{"compound": "amorphous Al81Hf13La6 oxide", "method": "ML-r²SCAN with HSE06's shift", "remark": "a learned potential made the glass; this method failed a lab check", "estimated optical band gap (Tauc) [eV]": 6.13}
{"compound": "a-Ta24.5Al3.6La2.1O69.8", "method": "ML-r²SCAN with HSE06's shift", "remark": "a learned potential made the glass; this method failed a lab check", "estimated optical band gap (Tauc) [eV]": 4.76}
{"compound": "a-ZnAgAsSe (atomic ratio Zn:Ag:As:Se = 12:3:22:63)", "method": "ML-r²SCAN with HSE06's shift", "remark": "a learned potential made the glass; this method failed a lab check", "estimated optical band gap (Tauc) [eV]": 1.44}
{"compound": "a-Zr32.5Ga1O66.5", "method": "ML-r²SCAN with HSE06's shift", "remark": "a learned potential made the glass; this method failed a lab check", "estimated optical band gap (Tauc) [eV]": 5.05}
{"compound": "a-In18.5W9.1Ge4.4B1.7O66.3", "method": "ML-r²SCAN with HSE06's shift", "remark": "a learned potential made the glass; this method failed a lab check", "estimated optical band gap (Tauc) [eV]": 3.78}
{"compound": "amorphous Y21Se79", "method": "ML-r²SCAN with HSE06's shift", "remark": "a learned potential made the glass; this method failed a lab check", "estimated optical band gap (Tauc) [eV]": 1.65}
{"compound": "a-InGeSe (atomic ratio In:Ge:Se = 45:26:29)", "method": "ML-r²SCAN with HSE06's shift", "remark": "a learned potential made the glass; this method failed a lab check", "estimated optical band gap (Tauc) [eV]": 0.34}
{"compound": "a-GeSbTeSe (atomic ratio Ge:Sb:Te:Se = 27:16:12:45)", "method": "ML-r²SCAN with HSE06's shift", "remark": "a learned potential made the glass; this method failed a lab check", "estimated optical band gap (Tauc) [eV]": 1.02}
{"compound": "a-Ge19.2Sc17O63.8", "method": "ML-r²SCAN with HSE06's shift", "remark": "a learned potential made the glass; this method failed a lab check", "estimated optical band gap (Tauc) [eV]": 4.98}
{"compound": "a-Ta22.1Sc6.5Ti2.2O69.3", "method": "ML-r²SCAN with HSE06's shift", "remark": "a learned potential made the glass; this method failed a lab check", "estimated optical band gap (Tauc) [eV]": 4.60}
{"compound": "a-AsSbPTe (atomic ratio As:Sb:P:Te = 28:29:13:30)", "method": "ML-r²SCAN with HSE06's shift", "remark": "a learned potential made the glass; this method failed a lab check", "estimated optical band gap (Tauc) [eV]": 0.47}
{"compound": "a-Zr15Nb12.3Mg6O66.7", "method": "ML-r²SCAN with HSE06's shift", "remark": "a learned potential made the glass; this method failed a lab check", "estimated optical band gap (Tauc) [eV]": 4.43}
{"compound": "a-AgGeSbSe (atomic ratio Ag:Ge:Sb:Se = 9:4:17:70)", "method": "ML-r²SCAN with HSE06's shift", "remark": "a learned potential made the glass; this method failed a lab check", "estimated optical band gap (Tauc) [eV]": 1.07}
{"compound": "a-Hf20.3P7.1Si4.8O67.8", "method": "ML-r²SCAN with HSE06's shift", "remark": "a learned potential made the glass; this method failed a lab check", "estimated optical band gap (Tauc) [eV]": 5.92}
{"compound": "a-Ge29.76Ca4.15P0.69O65.4", "method": "ML-r²SCAN with HSE06's shift", "remark": "a learned potential made the glass; this method failed a lab check", "estimated optical band gap (Tauc) [eV]": 4.54}
{"compound": "a-Si15.5Ge14.8P2.6O67.1", "method": "ML-r²SCAN with HSE06's shift", "remark": "a learned potential made the glass; this method failed a lab check", "estimated optical band gap (Tauc) [eV]": 5.62}